Estimates from a network trained on simulations for materials that may not exist (not first-principles results).

Formula  Symmetry  Case  Functional  Remark  Result
Zn0.75Cd0.25S0.0625Te0.9375/CdMgSe (Cd content 37.5%) heterojunction, (001) orientation, at the in-plane lattice constant of GaSb  -  -  ML-HSE06+SOC  this method failed a lab check  valence band offset E_v(first layer) − E_v(second layer) 1.25 eV
Mo  Im-3m  dilute Co solute  ML-DFT-r2SCAN  -  enthalpy of solution from the pure element 0.89 eV